Values estimated by a neural network for materials that may not exist.

Crystal & Functional & Remark & Electron barrier from the first layer into the second [eV] \\
\hline
Sr0.5Ca0.5HfO3/SrSnO3 on SrTiO3(001) & an ML model of a dielectric-dependent hybrid + SOC & this method failed a lab check & -2.15 \\